{"formula": "(012) CdS3 surface", "sg": "Pnma", "case": "from the bulk band edges", "xc": "ML-r2SCAN+rVV10", "ionization potential (IP) [eV]": 5.4}